Machine-learning estimates, not calculations

[surrogate HSE06] ordered Hf₀.₅Zr₀.₅O₂ in Pc, No. 7, Fe_Zr-S_O, atomically ordered alloy (remark: shallow levels aren't counted): transition level (+/-) above Ev = 2.39 eV